Approximate values: calculated results with some random noise added.

As for Mg in Au at 900 K, the GB segregation energy at the energetically preferred site with approximate r2SCAN comes out at 0.03 eV.
For Ba_Hf-V_O in monoclinic hafnium dioxide (P2₁/c) (remark: the host may rearrange around Ba_Hf(0)), the pairing energy (positive means attraction) for neutral defects at the approximate HSE06 level of theory is 7.23 eV.
Applied to amorphous ZrO₂/InGaP₂ (remark: a learned potential made the glass; this method failed its lab check), approximate r2SCAN with hybrid band edges gives the conduction band offset (ZrO₂ relative to InGaP₂) as about 0.88 eV.
Property: metastable ε(-3/-2) − Ev; system: C_Al-V_O in α-aluminium oxide (remark: C_Al–v_O(-2) can rearrange into a lower defect; C_Al–v_O can rearrange into a lower defect); approximate HSE06 value: 6.74 eV.
